## tetragonal NbPd3 (112)/tetragonal Ni3P (101) interface
ML-r²SCAN+rVV10 results
remark: this method failed a lab check
work of interfacial separation: 3.80 J/m²

## U(BH4)4 (space group Cmcm)
ML-r²SCAN+rVV10 results
valence-band hole effective mass: 16.4 m₀